Estimated by a model fitted to DFT

crystal, system, functional, "energy lowering upon pairing, C_O(+1) + Cl_O(+1) → C_O–Cl_O(+2) [eV]"
wurtzite BeO, carbon replacing an oxygen atom next to chlorine in place of one oxygen atom, estimated HSE06, 0